Estimated by a model fitted to DFT

film of CuBS$_{2}$(110) on YN(100) by ML-predicted r2SCAN+rVV10 -> ideal work of separation (W$_{sep}$) 0.69 J/m2
film of NbGa$_{3}$(112) on LaGaO$_{3}$(100) by ML-predicted r2SCAN+rVV10 (remark: this method failed a lab check: work of separation) -> ideal work of separation (W$_{sep}$) 1.18 J/m2
film of Cr$_{3}$Si(111) on BaHBr(001) by ML-predicted r2SCAN+rVV10 (remark: this method failed a lab check: work of separation) -> ideal work of separation (W$_{sep}$) 0.71 J/m2
CuZn(110) on BaF$_{2}$(110) by ML-predicted r2SCAN+rVV10 (remark: this method failed a lab check: a work of adhesion's change between two substrates) -> separation work 0.38 J/m2
Fm-3m PtSn2(111) on I41/amd MoB(001) by ML-predicted r2SCAN+rVV10 -> ideal work of separation (W$_{sep}$) 1.67 J/m2
Pm-3m NbO(100) on Pm-3m TbHg(100) by ML-predicted r2SCAN+rVV10 -> ideal work of separation (W$_{sep}$) 2.85 J/m2
In(101) on Si-terminated CoSi(111) by ML-predicted r2SCAN+rVV10 (remark: this method has passed no lab check, and failed one on pairs that react) -> separation work 2.21 J/m2
film of RhSi(100) on Ag(111) by ML-predicted r2SCAN+rVV10 -> ideal work of separation (W$_{sep}$) 2.09 J/m2
film of SrS$_{2}$(112) on NiO(100) by ML-predicted r2SCAN+rVV10 -> ideal work of separation (W$_{sep}$) 1.1 J/m2
film of CoGa$_{3}$(001) on CaTe(100) by ML-predicted r2SCAN+rVV10 (remark: this method failed a lab check: work of separation) -> ideal work of separation (W$_{sep}$) 1.08 J/m2
film of hexagonal C(0001) on cubic SrZrO$_{3}$(100) by ML-predicted r2SCAN+rVV10 (remark: this method failed a lab check: work of separation) -> ideal work of separation (W$_{sep}$) 0.47 J/m2
Cu$_{3}$Au(111) on Mo-terminated SrMoO$_{3}$(001) by ML-predicted r2SCAN+rVV10 (remark: this method has passed no lab check, and failed one on pairs that react) -> separation work 1.63 J/m2
film of Ti$_{3}$AlC(110) on Ag(110) by ML-predicted r2SCAN+rVV10 -> ideal work of separation (W$_{sep}$) 3.88 J/m2
film of Nb$_{4}$O$_{5}$(100) on Bi$_{2}$MgO$_{6}$(100) by ML-predicted r2SCAN+rVV10 (remark: this method failed a lab check: work of separation) -> ideal work of separation (W$_{sep}$) 5.38 J/m2
F-43m CdTe(100) on Imm2 SrSi6N8(100) by ML-predicted r2SCAN+rVV10 -> ideal work of separation (W$_{sep}$) 0.83 J/m2
P63/mmc NbSe2(0001) on I4/m CsAgO(110) by ML-predicted r2SCAN+rVV10 (remark: this method failed a lab check: work of separation) -> ideal work of separation (W$_{sep}$) 0.45 J/m2
film of HfRu(111) on ZnTiO$_{3}$(0001) by ML-predicted r2SCAN+rVV10 (remark: this method failed a lab check: work of separation) -> ideal work of separation (W$_{sep}$) 2.6 J/m2
P6/mmm YB2(10-10) on R-3m Sb(0001) by ML-predicted r2SCAN+rVV10 -> ideal work of separation (W$_{sep}$) 2.15 J/m2
Pmmn Ag3Sn(021) on P4/nmm LaCuOS(101) by ML-predicted r2SCAN+rVV10 (remark: this method failed a lab check: work of separation) -> ideal work of separation (W$_{sep}$) 0.81 J/m2
film of ZnSnF$_{6}$(01-12) on Sr$_{2}$Si(001) by ML-predicted r2SCAN+rVV10 -> ideal work of separation (W$_{sep}$) 2.33 J/m2
film of ZrRu(100) on LaOF(001) by ML-predicted r2SCAN+rVV10 (remark: this method failed a lab check: work of separation) -> ideal work of separation (W$_{sep}$) 1.49 J/m2
C2/c GdNbO4(010) on R-3m NaHF2(01-12) by ML-predicted r2SCAN+rVV10 -> ideal work of separation (W$_{sep}$) 0.64 J/m2
film of Cu$_{6}$Sn$_{5}$(100) on Mo$_{3}$Si(110) by ML-predicted r2SCAN+rVV10 -> ideal work of separation (W$_{sep}$) 3.8 J/m2
film of TiTc(100) on FePd(101) by ML-predicted r2SCAN+rVV10 -> ideal work of separation (W$_{sep}$) 4.45 J/m2